Machine-learning estimates, not calculations

According to surrogate r²SCAN+rVV10, MoSi2 (110) on top of V2GaC (0001) has an interface separation energy of 5.2 J/m2.
According to surrogate r²SCAN+rVV10, TbMg (110) on top of bcc W (110) has an interface separation energy of 3.14 J/m2.
According to surrogate r²SCAN+rVV10, MoN (11-20) on top of Hf3Al3C5 (0001) has an interface separation energy of 3.52 J/m2.
According to surrogate r²SCAN+rVV10, P21/c La2SiO5(100) on Fm-3m LiCl(100) has an interface separation energy of 0.78 J/m2.
At the surrogate r²SCAN+rVV10 level, P63/mmc Ti(0001) on Pm-3m SmRh(100) shows an interface separation energy of 4.93 J/m2.
At the surrogate r²SCAN+rVV10 level, Pnma GdAlO3(001) on P21/m HfSe3(001) shows an interface separation energy of 0.59 J/m2.
According to surrogate r²SCAN+rVV10, ε-GaSe (0001) on top of BiI3 (0001) has an interface separation energy of 0.2 J/m2.
According to surrogate r²SCAN+rVV10, LaCuOSe (101) on top of Sr2Ge (010) has an interface separation energy of 1.31 J/m2.
At the surrogate r²SCAN+rVV10 level, P63/mmc Ru(10-11) on P6/mmm SrPd5(11-21) shows an interface separation energy of 3.62 J/m2.
According to surrogate r²SCAN+rVV10, trigonal La2O3 (0001) on top of InVO4 (010) has an interface separation energy of 0.85 J/m2.
At the surrogate r²SCAN+rVV10 level, NiO (100) on top of GeSe (100) shows an interface separation energy of 0.73 J/m2.
At the surrogate r²SCAN+rVV10 level, BeF2 (10-10) on top of CuInS2 (101) shows an interface separation energy of 0.89 J/m2.
At the surrogate r²SCAN+rVV10 level, Ti (10-11) on top of WC (10-10) shows an interface separation energy of 5.98 J/m2.
According to surrogate r²SCAN+rVV10, Ni3Sn4 (001) on top of Pt2Si3 (0001) has an interface separation energy of 2.06 J/m2.
At the surrogate r²SCAN+rVV10 level, Fm-3m Co2FeAl(100) on I41/a SrMoO4(001) (remark: this method failed a lab check: work of separation) shows an interface separation energy of 1.25 J/m2.
According to surrogate r²SCAN+rVV10, Cu(001) on Sr-ended SrZrO3(101) (orthorhombic perovskite structure) (remark: this method failed a lab check: a work of adhesion's change between two substrates) has a work of interfacial separation per unit area of 0.98 J/m2.